Estimated by a model fitted to DFT

| Crystal | Functional | Remark | W_sep [J m⁻²] |
|---|---|---|---|
| WC(101̄0) on top of Ag₃PO₄(110) | ML-r²SCAN+rVV10 | this method failed a lab check: work of separation | 1.51 |
| TaO₂(100) on top of RbBr(100) | ML-r²SCAN+rVV10 | this method failed a lab check: work of separation | 0.42 |
| TaIr₃(110) on top of La₂Hf₂O₇(110) | ML-r²SCAN+rVV10 | this method failed a lab check: work of separation | 1.86 |
| NiAl(110) on B-ended MgB2(0001) (aluminium diboride structure) | ML-r²SCAN+rVV10 | this method has passed no lab check, and failed one on pairs that react | 4.08 |
| BaF₂(110) on top of CuAlSe₂(101) | ML-r²SCAN+rVV10 | - | 0.63 |
| PbSe(111) on top of LaSeF(0001) | ML-r²SCAN+rVV10 | - | 1.34 |
| PtS(001) on top of AlF₃(011̄2) | ML-r²SCAN+rVV10 | - | 0.59 |
| Pmc21 AlGaN2(010) [wurtzite (10-10)] on Fm-3m Rb2PtCl6(100) | ML-r²SCAN+rVV10 | - | 0.37 |